Estimated by a model fitted to DFT

ML-predicted HSE06 gives Cu substituting for B as a nearest neighbour of the Mg-on-B substitution in c-BN a complex binding energy for total charge -1 of 0.65 eV.
ML-HSE06 predicts that Al at a Hf site next to Be on the Hf site in baddeleyite-type HfO2 has an equilibrium binding energy at mid-gap of -0.03 eV.
ML-HSE06 gives a complex of Fe substituting for In and substitutional Ga on the P sublattice in zinc-blende InP (remark: shallow levels aren't counted) a thermodynamic charge transition level (0/-1) from the valence band of 0.89 eV.
ML-predicted r2SCAN predicts that W atom at an interstitial site, q = +1 in SiC [P63mc] (4H) has a long-range migration barrier of 2.04 eV.
ML-HSE06 predicts that substitutional In on the La site directly beside an interstitial Ni atom in A-type La2O3 has an energy gain upon In_La(0) + Ni_i(+1) → In_La–Ni_i(+1) of 0.52 eV.
ML-predicted HSE06 gives Sc replacing a Mg atom paired with Zr replacing a Mg atom in rock-salt MgO a binding energy (positive if they attract) (Fermi level at mid-gap) of -0.85 eV.
ML-predicted HSE06 gives Sn on the Al sublattice in the first coordination shell of substitutional Se on the O site in α-Al2O3 (remark: shallow levels aren't counted) a transition level for +3/+2 relative to the VBM of 0.87 eV.
estimated HSE06 predicts that Mn on the Ga sublattice in the first coordination shell of Zn on the Ga sublattice in hexagonal GaN has a binding energy at E_F = mid-gap of 0.2 eV.
surrogate HSE06 gives the nearest-neighbour pair of substitutional Nb on the Si site and C substituting for Si in orthorhombic Si2N2O (remark: shallow levels aren't counted) a transition level for -2/-3 relative to the VBM of 5.95 eV.
ML-estimated HSE06 predicts that Sn on Y's site next to Sn on Y's site in C-type Y2O3 (remark: shallow levels aren't counted) has a E(+2/0) − E_VBM of 3.65 eV.
ML-estimated HSE06 gives H atom at an interstitial site with charge -1 in SrTiO3 [I4/mcm] (tetragonal) a migration energy of 0.9 eV.
ML-predicted HSE06 gives a N atom occupying an O site paired with a Si atom occupying a Sn site in rutile SnO2 a stabilization energy of the pair in N_O(+4) + Si_Sn(+1) → N_O–Si_Sn(+5) of 1.61 eV.
surrogate HSE06 gives the Li_i defect next to substitutional Br on the C site in diamond a binding energy (positive if they attract) (Br_C(-1) + Li_i(+1) → Br_C–Li_i(0)) of 3.35 eV.
ML-HSE06 gives the H interstitial and the Cl_i defect on neighbouring sites in zircon, ZrSiO4 (remark: shallow levels aren't counted) a transition level below conduction band (0/-2) of 1.22 eV.
ML-HSE06 predicts that Cd migration by the vacancy mechanism in Sc2O3 [Ia-3] (bixbyite, on Sc's site, paired with a vacancy of Sc, charge -4) has an energy barrier for diffusion (excluding formation) of 2.39 eV.
ML-estimated HSE06 gives Li on Ge's site next to interstitial Na in germanium a binding energy with the Fermi level at mid-gap of 0.93 eV.
ML-HSE06 gives the Sc_Hf-Zn_Zr pair in Hf0.5Zr0.5O2 in hafnia's polar orthorhombic form, with Hf and Zr in alternate (001) planes a reaction energy gain for Sc_Hf(0) + Zn_Zr(0) → Sc_Hf–Zn_Zr(0) of 0.8 eV.
ML-predicted HSE06 gives Nb on Mo's site next to a vacancy of Mo in 2H-MoS2 [P63/mmc] a complex binding energy with E_F at the conduction band's bottom of -0.66 eV.
estimated r2SCAN gives Ru on interstitial sites carrying total charge +2 in ZnO (wurtzite) a diffusion barrier of 1.53 eV.
estimated HSE06 gives the Zn_In substitutional defect directly beside the Cl_i defect in bixbyite In2O3 (remark: shallow levels aren't counted) an energy of the +1/0 transition below the conduction band bottom of 2.1 eV.
estimated HSE06 gives Nb substituting for Ga next to the Zn-on-Ga substitution in β-Ga2O3 a fixed-charge binding energy for Nb_Ga(+1) + Zn_Ga(-1) → Nb_Ga–Zn_Ga(0) of 0.58 eV.
ML-HSE06 predicts that the nearest-neighbour pair of Ge substituting for In and a single Mg atom replacing In in InGaZnO4 [P2/m] (an ordered alloy) has a pair binding energy (Ge_In(+1) + Mg_In(-1) → Ge_In–Mg_In(0)) of 0.36 eV.
surrogate HSE06 predicts that Br substituting for Si next to Cr substituting for Si in diamond cubic Si has a binding energy (positive if they attract) (Br_Si(0) + Cr_Si(0) → Br_Si–Cr_Si(0)) of 1.27 eV.
ML-HSE06 predicts that Ca on Si's site next to interstitial F in SiGe, ordered as zinc blende (the real alloy is random) has a binding energy (positive if they attract) (Ca_Si(0) + F_i(+1) → Ca_Si–F_i(+1)) of 0.95 eV.